LaP6Ge4 [P-6m2]    ML-estimated c-axis lattice constant    8.90 Angstrom
Na8CeSn6O18 [R-3m]    ML-estimated c-axis lattice constant    23.74 Angstrom